Machine-learning estimates, not calculations

Crystal & Case & Functional & Remark & (+3/+1) thermodynamic transition level above the valence band edge [eV] \\
\hline
m-HfO₂ & nearest-neighbor Coᵢ–C_O pair & ML-estimated hybrid DFT (HSE06) & shallow levels aren't counted & 2.43 \\